SrCuCd(PO4)2 (P-1, No. 2)
functional: ML-r²SCAN
hole density of states mass: 10.2 m_e

Sr3Zn4Al4 (I-43m)
functional: ML-r²SCAN
resistivity times mean free path: 21.2 ×10⁻¹⁶ Ω m²

CaLaCdAgSe4 (Pnma, No. 62)
functional: ML-r2SCAN+rVV10
vibrational free energy (600 K): -217 meV/atom

La3Ir2Al4 (C2/m, No. 12)
functional: ML-r²SCAN
interband ε2 (1.25 eV): 29.7

Sr4ReN5 (I4, No. 79)
functional: ML-r²SCAN
cohesive energy with spin-orbit coupling: 4.73 eV/atom

RuAl(110) deposited on SiO2(0001) (quartz type)
functional: ML-r2SCAN+rVV10
remark: this method failed a lab check
contact angle: 153 degrees

Li4MoF7 (C2/m, No. 12)
functional: ML-r2SCAN+U
volume: 10.8 Å³/atom

Sr2Pd4Ge3Sb (C2, No. 5)
functional: ML-r²SCAN
resistivity times mean free path along worst axis: 40.4 ×10⁻¹⁶ Ω m²

C15 YPt2(100)/orthorhombic NiSi(001)
functional: ML-r2SCAN+rVV10
contact potential: -0.37 eV

RbNa2GdCl6 (R3, No. 146)
functional: ML-r2SCAN with spin–orbit coupling
r2SCAN gap with the coupling: 4.17 eV

Pd(111) on YPO4(100) (zircon structure)
functional: ML-r2SCAN+rVV10
remark: this method failed a lab check
work of adhesion (at most twice the metal's surface energy): 0.86 J/m²

Cs5RbMg9Zn3As10 (P6_3/mmc, No. 194)
functional: ML-r2SCAN+rVV10
zero point energy: 28.1 meV/atom